crystal; space group; functional; spin-splitting energy ΔE (CB) [meV]
C8Li14N6S2Zn; P-1; ML-r2SCAN with spin–orbit coupling; 0.0
C10H6N2O4S; P-1; ML-r2SCAN with spin–orbit coupling; 0.0
RbAgGa2Cl8; R-3; ML-r2SCAN with spin–orbit coupling; 0.0
SrGa2I8; C2/m; ML-r2SCAN with spin–orbit coupling; 0.0